Within ML-r²SCAN+rVV10 with HSE06 band edges, a monoclinic MoTe2(001) contact to Bi2Se3(0001) (remark: this method failed a lab check) is found to have a Schottky barrier to the conduction band of -0.63 eV.
an Ag(111) contact to ZrS2(0001) was studied in ML-r²SCAN+rVV10 with HSE06 band edges (remark: this method failed a lab check), where its Schottky barrier to the conduction band equals 0.24 eV.
a TiAl(110) contact to BeS(110) was studied in ML-r²SCAN+rVV10 with HSE06 band edges (remark: this method failed a lab check), where its Schottky barrier to the conduction band equals 1.35 eV.
a Cu(111) contact to FeAs2(101) was studied in ML-r²SCAN+rVV10 with HSE06 band edges (remark: this method failed a lab check), where its Schottky barrier to the conduction band equals 0.77 eV.
Within ML-r²SCAN+rVV10 with HSE06 band edges, a Ti5Te4(110) contact to WS2(0001) (remark: this method failed a lab check) is found to have a Schottky barrier to the conduction band of 0.38 eV.
Within ML-r²SCAN+rVV10 with HSE06 band edges, a Nb2C(011) contact to InAs(100) (remark: this method failed a lab check) is found to have a Schottky barrier to the conduction band of -0.21 eV.
a Ti2AlC(0001) contact to LiTaO3(11-20) was studied in ML-r²SCAN+rVV10 with HSE06 band edges (remark: this method failed a lab check), where its Schottky barrier to the conduction band equals 0.61 eV.
Within ML-r²SCAN+rVV10 with HSE06 band edges, a Sb(0001) contact to Al5C3N(0001) (remark: this method failed a lab check) is found to have a Schottky barrier to the conduction band of 1.42 eV.
Within ML-r²SCAN+rVV10 with HSE06 band edges, P6/mmm AlB2(10-12) on Fm-3m Be2C(111) (remark: this method failed a lab check) is found to have a Schottky barrier to the conduction band of 1.29 eV.
Pm-3m BaMoO3(100) on Pmc21 ScAlN2(100) [wurtzite (11-20)], fit 2 was studied in ML-r²SCAN+rVV10 with HSE06 band edges (remark: this method failed a lab check), where its Schottky barrier to the conduction band equals 2.18 eV.
a PdTe2(0001) contact to Mg2Sn(111) was studied in ML-r²SCAN+rVV10 with HSE06 band edges (remark: this method failed a lab check), where its Schottky barrier to the conduction band equals 0.21 eV.
Within ML-r²SCAN+rVV10 with HSE06 band edges, a Nb3Sn(100) contact to Ca2SnO4(010) (remark: this method failed a lab check) is found to have a Schottky barrier to the conduction band of 0.62 eV.
Within ML-r²SCAN+rVV10 with HSE06 band edges, a Ti3SiC2(0001) contact to Cu2CdSnTe4(001) (remark: this method failed a lab check) is found to have a Schottky barrier to the conduction band of 0.28 eV.
P-62m Yb3Si5(10-10) on I23 Bi12SiO20(110) was studied in ML-r²SCAN+rVV10 with HSE06 band edges (remark: this method failed a lab check), where its Schottky barrier to the conduction band equals 0.89 eV.
Within ML-r²SCAN+rVV10 with HSE06 band edges, a LiPb(01-12) contact to ZnO(11-20) (remark: this method failed a lab check) is found to have a Schottky barrier to the conduction band of -0.05 eV.
an In(101) contact to KH(100) was studied in ML-r²SCAN+rVV10 with HSE06 band edges (remark: this method failed a lab check), where its Schottky barrier to the conduction band equals 1.66 eV.